Machine-learning estimates, not calculations

1. zinc diselenide (100) deposited on ruthenium ditelluride (100): estimated r2SCAN+rVV10 work of separation 1.04 J/m²
2. palladium diarsenide (100) deposited on YRh2(100): estimated r2SCAN+rVV10 work of separation 2.7 J/m²
3. indium monotelluride (100) deposited on indium arsenide (100): estimated r2SCAN+rVV10 (remark: this method failed a lab check: work of separation) work of separation 0.77 J/m²
4. chromium monoboride (010) deposited on zirconium silicon sulfide (001): estimated r2SCAN+rVV10 work of separation 2.28 J/m²
5. mercuric fluoride (110) deposited on zinc tungstate (010): estimated r2SCAN+rVV10 work of separation 0.7 J/m²
6. thorium monotelluride (110) deposited on diyttrium carbide (10-14): estimated r2SCAN+rVV10 work of separation 1.64 J/m²
7. CoGa3(001) deposited on germanium(100): estimated r2SCAN+rVV10 (remark: this method failed a lab check: work of separation) work of separation 2.08 J/m²
8. iridium monosilicide (010) deposited on niobium(110): estimated r2SCAN+rVV10 work of separation 4.68 J/m²
9. lanthanum rhodate (100) deposited on calcium fluoride (110): estimated r2SCAN+rVV10 work of separation 1.23 J/m²
10. titanium disulfide (0001) deposited on beryllium oxide (10-10): estimated r2SCAN+rVV10 work of separation 0.34 J/m²
11. P63mc Ru7B3(0001) on Pm-3m YMg(100): estimated r2SCAN+rVV10 work of separation 4.03 J/m²
12. zinc rhodium oxide (100) deposited on lead chlorofluoride (001): estimated r2SCAN+rVV10 work of separation 1.06 J/m²
13. Pm-3m AuZn(100) on C2/m TaSb2(20-1): estimated r2SCAN+rVV10 work of separation 1.63 J/m²
14. niobium arsenide (103) deposited on yttrium dodecaboride (110): estimated r2SCAN+rVV10 work of separation 2.28 J/m²
15. barium metasilicate (001) deposited on La4Ti3O12(01-12): estimated r2SCAN+rVV10 work of separation 1.17 J/m²
16. VIr3(110) deposited on tin tungstate (010): estimated r2SCAN+rVV10 (remark: this method failed a lab check: work of separation) work of separation 1.7 J/m²